Rough figures, taken from calculations and perturbed at random.

The solute-vacancy binding energy (positive if they attract) that approximate r2SCAN meta-GGA assigns to vacancy-mediated W diffusion on the Nb sublattice in Nb is about 0.1 eV.
Within the approximate r2SCAN meta-GGA approximation, the solute-vacancy binding energy (positive if they attract) for vacancy-mediated Ga diffusion on the Ir sublattice in Ir takes the value about 0.16 eV.
Applied to vacancy-mediated Cr diffusion on the Ta sublattice in bcc Ta (Im-3m, no. 229), approximate r2SCAN meta-GGA gives the solute-vacancy binding energy (positive if they attract) as 0.26 eV.
Note that the approximate r2SCAN meta-GGA solute-vacancy binding energy (positive if they attract) for vacancy-mediated W diffusion on the Pt sublattice in Pt is 0.04 eV.
The solute-vacancy binding energy (positive if they attract) obtained with approximate r2SCAN meta-GGA for vacancy-mediated Nb diffusion on the Ag sublattice in Ag is 0.02 eV.
Applied to vacancy-mediated Si diffusion on the Ir sublattice in Ir, approximate r2SCAN meta-GGA gives the solute-vacancy binding energy (positive if they attract) as about 0.1 eV.
The approximate r2SCAN meta-GGA result for the solute-vacancy binding energy (positive if they attract) of vacancy-mediated Sn diffusion on the Ru sublattice in Ru is 0.65 eV.
Density functional theory with approximate r2SCAN meta-GGA puts the solute-vacancy binding energy (positive if they attract) for Ga migration by the vacancy mechanism in Ti (P63/mmc, hcp, on Ti's site, paired with a vacancy of Ti) at about 0.11 eV.
The approximate r2SCAN meta-GGA result for the solute-vacancy binding energy (positive if they attract) of Cr migration by the vacancy mechanism in Ni (Fm-3m, fcc, on Ni's site, paired with a vacancy of Ni) is 0.04 eV.
For vacancy-mediated Cu diffusion on the Ti sublattice in hcp Ti (P63/mmc, no. 194), the solute-vacancy binding energy (positive if they attract) expected from approximate r2SCAN meta-GGA is about 0.03 eV.
With the approximate r2SCAN meta-GGA functional, the solute-vacancy binding energy (positive if they attract) for vacancy-mediated Mo diffusion on the Au sublattice in Au works out to 0.07 eV.
The entry for vacancy-mediated Pt diffusion on the Ru sublattice in Ru records the approximate r2SCAN meta-GGA solute-vacancy binding energy (positive if they attract) as 0.2 eV.
The short answer is that the approximate r2SCAN meta-GGA solute-vacancy binding energy (positive if they attract) for vacancy-mediated Sn diffusion on the Ti sublattice in hcp Ti (P63/mmc, no. 194) is 0.20 eV.
Approximate r2SCAN meta-GGA puts the solute-vacancy binding energy (positive if they attract) for vacancy-mediated Ga diffusion on the Ru sublattice in Ru at about 0.34 eV.
In approximate r2SCAN meta-GGA, the solute-vacancy binding energy (positive if they attract) associated with Zr migration by the vacancy mechanism in Ni (Fm-3m, fcc, on Ni's site, paired with a vacancy of Ni) is 0.4 eV.
The table lists the approximate r2SCAN meta-GGA solute-vacancy binding energy (positive if they attract) for vacancy-mediated Mg diffusion on the Ta sublattice in bcc Ta (Im-3m, no. 229) as about 0.2 eV.
With approximate r2SCAN meta-GGA, the solute-vacancy binding energy (positive if they attract) for vacancy-mediated Ru diffusion on the Au sublattice in Au is about 0.02 eV.
